Surrogate-model predictions (not simulated directly)

ZnSe/In₀.₃₇₅Al₀.₃₁₂₅Ga₀.₃₁₂₅P interface grown on GaAs(001); ML-HSE06 + SOC (remark: this method failed a lab check); hole barrier from the first layer into the second layer -0.29 eV
InP/InₓAl₁₋ₓAs (x = 0.5625) interface grown on In₀.₂₅Ga₀.₇₅As(001); ML-HSE06 + SOC (remark: this method failed a lab check); hole barrier from the first layer into the second layer -0.25 eV
AlₓGa₁₋ₓAs (x = 0.875)/AlAs₁₋ₓSbₓ (x = 0.125) interface grown on Si₀.₇₅Ge₀.₂₅(001); ML-HSE06 + SOC (remark: this method failed a lab check); hole barrier from the first layer into the second layer -0.22 eV
In0.1875Al0.375Ga0.4375As/GaAs0.0625Sb0.9375 on Zn0.125Cd0.875Se(001); ML-HSE06 + SOC (remark: this method failed a lab check); hole barrier from the first layer into the second layer -0.63 eV
AlAs₁₋ₓSbₓ (x = 0.9375)/InAs₁₋ₓSbₓ (x = 0.25) interface grown on InAs(001); ML-HSE06 + SOC (remark: this method failed a lab check); hole barrier from the first layer into the second layer -0.12 eV
InₓGa₁₋ₓSb (x = 0.125)/In₀.₁₈₇₅Al₀.₈₁₂₅As₀.₄₃₇₅Sb₀.₅₆₂₅ interface grown on In₀.₂₅Al₀.₇₅Sb(001); ML-HSE06 + SOC (remark: this method failed a lab check); hole barrier from the first layer into the second layer 0.47 eV
ZnTe/In0.3125Al0.6875As on InP(001); ML-HSE06 + SOC (remark: this method failed a lab check); hole barrier from the first layer into the second layer 0.38 eV
ZnₓCd₁₋ₓSe (x = 0.5625)/GaP₁₋ₓSbₓ (x = 0.875) interface grown on GaAs(001); ML-HSE06 + SOC (remark: this method failed a lab check); hole barrier from the first layer into the second layer -1.69 eV